* RbH₃S₂O₆ (P2₁2₁2₁, #19): ML-r2SCAN elastic shear modulus 8 GPa
* Zr3SnO8 (P-3m1): ML-r2SCAN elastic shear modulus 64 GPa
* Cr₆V₅Ta (Cmmm, #65): ML-r2SCAN elastic shear modulus 54 GPa
* SrLaScSiO6 (P4/nmm): ML-r2SCAN elastic shear modulus 111 GPa
* PbHfO₄ (P2₁/c, #14): ML-r2SCAN+rVV10 elastic shear modulus 73 GPa
* AsHfRuIr (F4̄3m, #216): ML-r2SCAN elastic shear modulus 46 GPa
* Sc₄ThN₆ (Cmcm, #63): ML-r2SCAN elastic shear modulus 111 GPa
* AuCrTi₂ (Fm3̄m, #225): ML-r2SCAN elastic shear modulus 57 GPa
* Mg₂LaGe₂ (I4/mmm, #139): ML-r2SCAN elastic shear modulus 36 GPa
* BiGaMg (R3m, #160): ML-r2SCAN+rVV10 elastic shear modulus 16 GPa
* Ir₄KO₈ (P6̄2m, #189): ML-r2SCAN elastic shear modulus 35 GPa
* Ru₄Bi₂O₉ (Fdd2, #43): ML-r2SCAN elastic shear modulus 63 GPa
* Hg₄K₃Rb (Pmma, #51): ML-r2SCAN elastic shear modulus 5 GPa
* Zr₅KS₈ (C2/m, #12): ML-PBEsol elastic shear modulus 34 GPa
* AuMo₂AgZn₄Tm₃ (P6̄, #174): ML-r2SCAN elastic shear modulus 43 GPa
* Ta₃PuRb₂O₁₂ (R3̄m, #166): ML-r2SCAN elastic shear modulus 74 GPa
* K₃CrO₆H₆ (R3̄c, #167): ML-r2SCAN+U elastic shear modulus 15 GPa
* RaSiP₂ (P4₁2₁2, #92): ML-r2SCAN elastic shear modulus 29 GPa
* Ti₂PdTe₂ (I4/mmm, #139): ML-PBEsol elastic shear modulus 25 GPa
* Li₂Zr₂MgCa (P3̄m1, #164): ML-r2SCAN elastic shear modulus 21 GPa
* AgGaHf₆Se₁₇ (I4̄2d, #122): ML-r2SCAN+rVV10 elastic shear modulus 23 GPa
* Cu₈K₃Se₆ (P6̄2m, #189): ML-r2SCAN+D4 elastic shear modulus 16 GPa
* AuOs₃Ba₂O₄ (P4̄m2, #115): ML-r2SCAN elastic shear modulus 55 GPa
* OsAgCa₂O₆ (R3, #146): ML-r2SCAN elastic shear modulus 30 GPa